Predictions of a model fitted to DFT for known or invented materials.

[ML-DFT (r2SCAN)] Mg2Pt2Pd5 (space group #2): elastic constant (C66) = 73 GPa
[ML-DFT (r2SCAN)] Mn4VTa5 (space group #123): elastic constant (C66) = 90 GPa
[ML-r2SCAN+rVV10] SnIrSe4 (space group P2/m): elastic constant (C66) = 33 GPa
[ML-r2SCAN+rVV10] K2PrCl5 (space group Pnma): elastic constant (C66) = 15 GPa
[ML-DFT (r2SCAN)] TiPd3Se2S2 (space group #35): elastic constant (C66) = 10 GPa
[ML-DFT (r2SCAN)] Cr4IrRu2 (space group #139): elastic constant (C66) = 129 GPa
[ML-r2SCAN+rVV10] GaRb3S3 (space group #14): elastic constant (C66) = 8 GPa
[ML-DFT (r2SCAN)] PbCd4MgCa4Se5S5 (space group #87): elastic constant (C66) = 30 GPa
[ML-DFT (r2SCAN)] Zn3Pt4Sr2Ge (space group #115): elastic constant (C66) = 13 GPa
[ML-r2SCAN+U] dipotassium nickel tetrafluoride (space group #1): elastic constant (C66) = 24 GPa
[ML-DFT (r2SCAN)] ZnAu2Ca3 (space group #123): elastic constant (C66) = 25 GPa
[ML-DFT (r2SCAN)] InY3 (space group #62): elastic constant (C66) = 33 GPa
[ML-DFT (r2SCAN)] CuMnHf4P2 (space group #6): elastic constant (C66) = 113 GPa
[ML-r2SCAN+rVV10] LaTiTe3 (space group C2/m): elastic constant (C66) = 27 GPa
[ML-DFT (r2SCAN)] BiAgSCl2 (space group #63): elastic constant (C66) = 18 GPa
[ML-DFT (r2SCAN)] Mg24Zn3Ag4Pt (space group P21/c): elastic constant (C66) = 29 GPa
[ML-DFT (r2SCAN)] Zn5Co2Y (space group #71): elastic constant (C66) = 51 GPa
[ML-DFT (r2SCAN)] BaTaP2Pt8 (space group #12): elastic constant (C66) = 64 GPa
[ML-DFT (r2SCAN)] SnGa2Lu2 (space group #136): elastic constant (C66) = 52 GPa
[ML-DFT (r2SCAN)] Rh3Pt3SnY9La (space group #65): elastic constant (C66) = 31 GPa
[ML-DFT (r2SCAN)] HfAg3 (space group P4/mmm): elastic constant (C66) = 35 GPa
[ML-DFT (r2SCAN)] PdY4 (space group #141): elastic constant (C66) = 24 GPa
[ML-DFT (r2SCAN)] Au3Pd6Co2In18Ca3 (space group #123): elastic constant (C66) = 32 GPa
[ML-DFT (r2SCAN)] Cu3CoTaMg8 (space group #8): elastic constant (C66) = 37 GPa
[ML-DFT (r2SCAN)] Zn3Co2Ca2 (space group #12): elastic constant (C66) = 28 GPa
[ML-r2SCAN+U] Ni20Zn3V2Y5O40 (space group #12): elastic constant (C66) = 73 GPa
[ML-r2SCAN+rVV10] BaSr7Bi4P (space group I4/mmm): elastic constant (C66) = 17 GPa
[ML-DFT (r2SCAN)] La2MgZn3Si10Au (space group #65): elastic constant (C66) = 51 GPa
[ML-r2SCAN+rVV10] LaSr3Se4 (space group #65): elastic constant (C66) = 24 GPa
[ML-DFT (r2SCAN)] Ir9Mo (space group C2/m): elastic constant (C66) = 228 GPa
[ML-DFT (r2SCAN)] WNiRhIr (space group I-4m2): elastic constant (C66) = 216 GPa
[ML-DFT (r2SCAN)] C12H22N4 (space group P-1): elastic constant (C66) = 7 GPa